A fitted model's guesses for real and hypothetical materials.

| crystal | space group | theory | electronic permittivity |
|---|---|---|---|
| orthorhombic GeN2Si2 | No. 36 | ML-r²SCAN | 6.58 |